Crystal & Method & Remark & Work of separation with slabs frozen at the interface geometry [J/m²] \\
\hline
a-ZrO$_{2}$–Tl$_{3}$W interface, with 7 interfacial O atoms per nm² & ML-r²SCAN & a learned potential made the glass & 2.2 \\